Surrogate-model predictions for real and hypothetical materials

- CaTa₆C₃S₆ (C2/m, #12): ML-r²SCAN solar absorptance αs (opaque) 55.7 %
- Ti₃Rh₃Ga₂ (Pmmm, #47): ML-r²SCAN solar absorptance αs (opaque) 42.7 %
- MgAu7Ga2Zn2 (Cmmm): ML-r²SCAN solar absorptance αs (opaque) 18.8 %
- ErTi₂ (I4₁/amd, #141): ML-r²SCAN solar absorptance αs (opaque) 41.1 %
- La₃CuAl₈ (R3m, #160): ML-r²SCAN solar absorptance αs (opaque) 34.1 %
- BaMg₉Au₃ (C2/m, #12): ML-r²SCAN solar absorptance αs (opaque) 24.1 %
- BiRuSi₂ (Pmma, #51): ML-r²SCAN solar absorptance αs (opaque) 48.9 %
- Y₂ScAlN (P4/mmm, #123): ML-r²SCAN solar absorptance αs (opaque) 51.0 %
- SrPt₂ZnSi₂ (P3̄m1, #164): ML-r²SCAN solar absorptance αs (opaque) 38.7 %
- ZnIr7 (Fm-3m): ML-r²SCAN solar absorptance αs (opaque) 20.6 %
- In₂Cd₁₇ (R3̄m, #166): ML-r²SCAN solar absorptance αs (opaque) 14.6 %
- Sr2YPt9 (R-3m): ML-r²SCAN solar absorptance αs (opaque) 36.9 %
- Mn5Ni3Pd2Pt6 (P21/m): ML-r²SCAN solar absorptance αs (opaque) 36.6 %
- Ca7Mg7Zn8Ga4Cu11 (Cm): ML-r²SCAN solar absorptance αs (opaque) 26.0 %
- CaGa₂Al (Pnma, #62): ML-r²SCAN solar absorptance αs (opaque) 44.1 %
- AgCu₂I₄ (P4̄2m, #111): ML-r2SCAN+rVV10 solar absorptance αs (opaque) 76.1 %
- MgPt₂Sn (P4/mmm, #123): ML-r²SCAN solar absorptance αs (opaque) 35.2 %
- Be₄Ni₂RhSi (P6̄m2, #187): ML-r²SCAN solar absorptance αs (opaque) 42.3 %
- Ga₂VRh (Ama2, #40): ML-r²SCAN solar absorptance αs (opaque) 44.5 %
- BaCu₅Al₂ (Immm, #71): ML-r²SCAN solar absorptance αs (opaque) 27.1 %
- Sr2IrLa3 (P63/mmc): ML-r²SCAN solar absorptance αs (opaque) 43.2 %
- SmGaCu₂Pt (P2₁/m, #11): ML-r²SCAN solar absorptance αs (opaque) 35.1 %
- Sr2Rh7 (R-3m): ML-r²SCAN solar absorptance αs (opaque) 30.4 %
- Sr₂Pd₄InAs₃ (P4mm, #99): ML-r²SCAN solar absorptance αs (opaque) 43.3 %
- Ca2Zn6B (P4/mmm): ML-r²SCAN solar absorptance αs (opaque) 27.6 %
- ZnSc₄Ir₂O (P6̄m2, #187): ML-r²SCAN solar absorptance αs (opaque) 46.8 %
- Zn₉Cd₂Ga₂Ag₉Pd₂ (P4/mmm, #123): ML-r²SCAN solar absorptance αs (opaque) 19.3 %
- Hf₂SiAg₂GeTe₄Pt₃ (P2/m, #10): ML-r2SCAN+rVV10 solar absorptance αs (opaque) 54.6 %
- Zr₂Rh₅Sn (Pbam, #55): ML-r²SCAN solar absorptance αs (opaque) 44.7 %
- SrRh6Bi4 (P-6m2): ML-r²SCAN solar absorptance αs (opaque) 45.6 %
- Si₃Mo₆As₃Pd₄ (Pmmm, #47): ML-r²SCAN solar absorptance αs (opaque) 43.1 %
- RuAl₁₂ (Im3̄, #204): ML-r²SCAN solar absorptance αs (opaque) 27.6 %